Crystal, Theory, Remark, n-SBH [eV]
Ca3Au–diamond(111) interface, ML-r2SCAN with HSE06 band edges, this method failed a lab check, 4.04
HfIr3–CdZnTe2(001) interface, ML-r2SCAN with HSE06 band edges, this method failed a lab check, 0.86
Mg2Cu on 6H-SiC(0001), ML-r2SCAN with HSE06 band edges, this method failed a lab check, 1.05
TaIr–ZnSe(110) interface, ML-r2SCAN with HSE06 band edges, this method failed a lab check, 0.75